Surrogate-model predictions

Task: estimate the ML-predicted HSE06 result for Mn on Al's site next to interstitial vanadium (V, which isn't a vacancy) in rhombohedral LaAlO3 [R-3c] (remark: shallow levels aren't counted).
Answer: (+4/+3) level relative to the valence band maximum 1.09 eV

Q: What does ML-HSE06 give for a potassium atom at an interstitial site paired with an extra, interstitial lithium atom in alpha-quartz SiO2 [P3221]?
A: The energy lowering upon pairing, K_i(+1) + Li_i(+1) → K_i–Li_i(+2) is -1.02 eV.